Approximate values: calculated results with some random noise added.

Approximate r²SCAN+rVV10 with HSE06 band edges predicts the Schottky barrier height for holes for P63/mmc Er(0001) on R-3c PrAlO3(0001) (remark: this method failed a lab check: a barrier's change between two metals on one substrate; 4f levels left out) to be about 4.35 eV.
Our approximate r²SCAN estimate of the association energy (positive means attraction) for Ga_Mg• + Ti_Mg•• -> (Ga_Mg-Ti_Mg)••• for a defect pair of titanium incorporated on the magnesium sublattice and gallium incorporated on the magnesium sublattice (TiMg–GaMg) in magnesia (#225) is -0.69 eV.
The approximate HSE06 data give the metastable (6+/5+) CTL above the VBM for a defect pair of scandium incorporated on the gallium sublattice and phosphorus incorporated on the nitrogen sublattice (ScGa–PN) in wurtzite gallium(III) nitride (remark: P_N–Sc_Ga(+6) can rearrange into a lower defect; P_N–Sc_Ga(+6) may not be converged) as 0.56 eV.
Turning to a solid solution of strontium in silver at a temperature of 800 K, the approximate r²SCAN GB segregation free energy amounts to about -1.10 eV.
[approximate HSE06] The segregation energy E_seg from the Si0.5Ge0.5 interior for the F interstitial at the interface between Si0.5Ge0.5 and the Si(111) substrate (areal density 1.95 × 10¹⁴ cm⁻²) (remark: the alloy is an ordered stand-in) is -0.04 eV.
If you need the segregation energy E_seg from the Si0.5Ge0.5 interior for substitutional S on Ge or Si sites at the Si0.5Ge0.5/Si(001) interface (areal density 0.84 × 10¹⁴ cm⁻²) (remark: the alloy is an ordered stand-in), approximate r²SCAN gives -0.01 eV.
For the association energy (positive means attraction) for neutral pair from neutral constituents of Al on In's site next to Al on In's site in bixbyite In2O3 (Ia-3), approximate HSE06 yields about -0.30 eV.
For reference, the approximate r²SCAN with hybrid band edges hole barrier from the semiconductor into the insulator for the Si/Hf0.9B0.1O1.42N0.35 interface (remark: a learned potential made the glass; this method failed its lab check) is about 2.43 eV.
System: a missing hafnium atom (VHf) in monoclinic hafnium dioxide (#14) (remark: the host may rearrange around v_Hf(-1); v_Hf(-4) may not be converged); functional: approximate r²SCAN; (−/4−) CTL above the VBM: 1.24 eV.
The value we adopt for the approximate r²SCAN+rVV10 with HSE06 band edges hole barrier from the film into the substrate of GaP(110) with an Y6WO12(01-12) overlayer is about -2.0 eV.
When copper interstitial migration in rutile germanium oxide (#136, q = +2, unpaired electrons: 1) is treated with approximate r²SCAN, the migration energy along [0 0 1] is 0.56 eV.
Approximate r²SCAN segregation energy E_seg from the GaAs interior for the Cd-on-Al or Cd-on-Ga substitutional defect at the interface of AlAs on (001) GaAs (areal density 0.78 × 10¹⁴ cm⁻²): -0.03 eV.
Here the Schottky barrier height for electrons for the HfNi2Si2/H-terminated diamond(100) metal-semiconductor junction (remark: this method failed its lab check) is given by approximate r²SCAN with HSE06 band edges as about 4.59 eV.
